These calculated values have been blurred a little, so none is exact

monoclinic HfO2 (space group P21/c), W on Hf's site next to a vacancy of Hf / approximate hybrid DFT (HSE06) (remark: W_Hf–v_Hf can rearrange into a lower defect; v_Hf(-4) may not be converged) / binding energy (positive if they attract) (W_Hf(+1) + v_Hf(-4) → W_Hf–v_Hf(-3)) 1.33 eV
monoclinic zirconia (space group P2₁/c, No. 14), nitrogen-niobium pair (NO–NbZr) / approximate hybrid DFT (HSE06) / binding energy (positive if they attract) (between neutral defects) 3.05 eV
α-alumina, carbon-titanium pair (CO–TiAl) / approximate hybrid DFT (HSE06) (remark: C_O–Ti_Al(-3) has rearranged away from the named sites) / binding energy (positive if they attract) (C_O(-2) + Ti_Al(-1) → C_O–Ti_Al(-3)) -1.01 eV